Zn2Ti3O8 (P4332), Br on O's site
functional: ML-r2SCAN with HSE06 band edges
remark: further charges may be stable
donor level (+/0) above Ev: 3.94 eV

Sr3Ga5Ag6Au (Cm, #8)
functional: ML-r²SCAN
compression modulus: 62 GPa

interface between Pt3Rh and a-ZrO2
functional: ML-r²SCAN
remark: a learned potential made the glass; this method failed a lab check
effective workfunction Φ_eff: 5.07 eV

C30H34(110) surface (P-1, #2)
functional: ML-r2SCAN+rVV10
surface energy: 0.08 J/m²

palladium, dilute solid solution of tin
functional: ML-r²SCAN
heat of solution with respect to the pure elemental solute: -2.04 eV

Im-3m Na(110) on R-3c InF3(0001)
functional: ML-r2SCAN+rVV10
remark: this method failed a lab check
work of separation (WoS): 2.43 J/m²

Sc5Mg4Zn2 (Pbam)
functional: ML-r²SCAN
intrinsic resistivity at 300 K: 65 μΩ·cm

TaPt2 (Immm)
functional: ML-PBEsol with spin–orbit coupling
intrinsic resistivity at 300 K: 15.2 μΩ·cm

amorphous germanium gallium oxide (Ga/(Ge+Ga) = 0.19)
functional: ML-r2SCAN+rVV10
remark: a learned potential made the glass
density: 3.84 g/cm^3

RbVIn6Sb2Se14 (C2, #5)
functional: ML-r2SCAN+rVV10
hole effective mass mh*: 4.8 m0

Pmmn Cu3Al(100) on I-42d AgAlTe2(110)
functional: ML-r2SCAN+rVV10
remark: this method failed a lab check
work of separation (WoS): 1.11 J/m²

Zn2InNbN4 (Pm, #6)
functional: ML-DD-r2SCANH with spin-orbit coupling
estimated E_gap: 2.47 eV

a-Sn–Te (52 at.% Sn and 48 at.% Te)
functional: ML-r2SCAN+rVV10
remark: a learned potential made the glass
Young's modulus (Y): 26.8 GPa

YRh2NiMg4 (R-3m)
functional: ML-r²SCAN
intraband plasma frequency: 4.17 eV

Rb2Mn3O4 (C2/c, #15)
functional: ML-r2SCAN+U
remark: without LO-TO splitting
maximum zone-center phonon frequency (no LO-TO splitting): 577 1/cm

Zn3In2N4 (I-4), (110) surface
functional: ML-r²SCAN
surface energy: 1.45 J/m²